Machine-learning estimates, not calculations

crystal, symmetry, system, functional, remark, result
polar orthorhombic HfO2, -, complex of a Li atom occupying a Hf site and a H atom at an interstitial site, ML-predicted HSE06, -, binding energy (positive if they attract) (Li_Hf(-3) + H_i(+1) → Li_Hf–H_i(-2)) 1.48 eV
tetragonal SrTiO3, I4/mcm, P at a site normally held by O adjacent to one Li atom in place of a host Ti atom, surrogate HSE06, -, binding energy evaluated at the host's own trapped hole's level 1.27 eV
β-Si3N4, P63/m, Na_i defect immediately neighbouring one Ti atom in place of a host Si atom, surrogate HSE06, -, energy released by the reaction Ti_Si(-1) + Na_i(0) → Ti_Si–Na_i(-1) 1.6 eV
hexagonal La2O3, P-3m1, Cu replacing a La atom paired with Ge on the La site, surrogate HSE06, -, "binding energy, neutral complex from neutral partners 3.17 eV"
silicon, -, extra Ni atom between lattice sites in the first coordination shell of one Co atom in an interstitial position, ML-predicted HSE06, shallow levels aren't counted, transition level above valence band (+1/0) 1.02 eV
MgO, Fm-3m, Cu_Mg-P_Mg complex, surrogate HSE06, -, energy gain upon Cu_Mg(-1) + P_Mg(-1) → Cu_Mg–P_Mg(-2) 0.62 eV
diamond-cubic Ge, -, first-neighbour pair formed by the Sn_Ge substitutional defect and interstitial Mn, surrogate HSE06, shallow levels aren't counted, position of the +1/0 level above the VBM 0.64 eV
sapphire (Al2O3), -, Zn_Al-O_i complex, estimated HSE06, -, binding energy (positive if they attract) (between neutral defects) 1.16 eV